{"compound": "MnScInS4", "space_group": "Imma", "method": "ML-DFT-r2SCAN", "Fermi-level density of states [per eV per atom]": 0.0224}
{"compound": "Lu4ON3", "space_group": "Pm-3m", "method": "ML-DFT-r2SCAN", "Fermi-level density of states [per eV per atom]": 0.129}
{"compound": "Y3Ru4Si4", "space_group": "I4/mmm", "method": "ML-DFT-r2SCAN", "Fermi-level density of states [per eV per atom]": 0.445}
{"compound": "Ba2Au4Ru3Te", "space_group": "P-4m2", "method": "ML-DFT-r2SCAN", "Fermi-level density of states [per eV per atom]": 0.508}
{"compound": "Mg4Ag5Ir", "space_group": "P42/mbc", "method": "ML-DFT-r2SCAN", "Fermi-level density of states [per eV per atom]": 0.316}
{"compound": "Ir3Al", "space_group": "Pm-3n", "method": "ML-DFT-r2SCAN", "Fermi-level density of states [per eV per atom]": 0.79}
{"compound": "Sc2Fe3Bi", "space_group": "P63/mmc", "method": "ML-DFT-r2SCAN", "Fermi-level density of states [per eV per atom]": 0.537}
{"compound": "PrYSiPd6", "space_group": "I-42m", "method": "ML-DFT-r2SCAN", "Fermi-level density of states [per eV per atom]": 0.336}
{"compound": "Ti4PdIn", "space_group": "C2/c", "method": "ML-DFT-r2SCAN", "Fermi-level density of states [per eV per atom]": 0.74}
{"compound": "LaRhSn6", "space_group": "P4/mmm", "method": "ML-DFT-r2SCAN", "Fermi-level density of states [per eV per atom]": 0.379}
{"compound": "TiVMoPt", "space_group": "P4mm", "method": "ML-DFT-r2SCAN", "Fermi-level density of states [per eV per atom]": 0.74}
{"compound": "Pt4SiBiSe2", "space_group": "P2/m", "method": "ML-r2SCAN+rVV10", "Fermi-level density of states [per eV per atom]": 0.357}
{"compound": "Ta2Mn2Ir3Pt5", "space_group": "P4/mmm", "method": "ML-DFT-r2SCAN", "Fermi-level density of states [per eV per atom]": 0.444}
{"compound": "CaY2Mn", "space_group": "R3m", "method": "ML-DFT-r2SCAN", "Fermi-level density of states [per eV per atom]": 0.78}
{"compound": "La2Fe5", "space_group": "Ibam", "method": "ML-DFT-r2SCAN", "Fermi-level density of states [per eV per atom]": 0.77}
{"compound": "Zr2NbSi", "space_group": "P4/mmm", "method": "ML-DFT-r2SCAN", "Fermi-level density of states [per eV per atom]": 0.77}
{"compound": "SrRhGa4", "space_group": "Cmcm", "method": "ML-DFT-r2SCAN", "Fermi-level density of states [per eV per atom]": 0.366}
{"compound": "Sr2Cu3BeSb4", "space_group": "P-4m2", "method": "ML-DFT-r2SCAN", "Fermi-level density of states [per eV per atom]": 0.146}
{"compound": "CrVB", "space_group": "Ima2", "method": "ML-DFT-r2SCAN", "Fermi-level density of states [per eV per atom]": 0.474}
{"compound": "SrMn2C6", "space_group": "Immm", "method": "ML-DFT-r2SCAN", "Fermi-level density of states [per eV per atom]": 0.145}
{"compound": "Er2Ga8CuPt2", "space_group": "P4/mmm", "method": "ML-DFT-r2SCAN", "Fermi-level density of states [per eV per atom]": 0.294}
{"compound": "Ca2Mg4CuGa3", "space_group": "P-4m2", "method": "ML-DFT-r2SCAN", "Fermi-level density of states [per eV per atom]": 0.504}
{"compound": "Ta2NbMo4C3", "space_group": "Pm-3m", "method": "ML-DFT-r2SCAN", "Fermi-level density of states [per eV per atom]": 0.395}
{"compound": "Zr2Ag3Au", "space_group": "Cmcm", "method": "ML-DFT-r2SCAN", "Fermi-level density of states [per eV per atom]": 0.469}